Estimated by a model fitted to DFT

Q: What does estimated HSE06 give for the complex formed by a tin substitutional on gallium and a beryllium interstitial defect in beta-Ga2O3?
A: The E_b (Fermi level at the host's own trapped hole's level, positive means attraction) is -0.77 eV.

Q: What does surrogate HSE06 give for the complex formed by a magnesium substitutional on silicon and a chromium interstitial defect in α-quartz SiO2?
A: The E_b (Fermi level at the valence band maximum, positive means attraction) is 1.64 eV.